Ba4PdAs(001) [No. 10] by ML-r2SCAN → work function 2.45 eV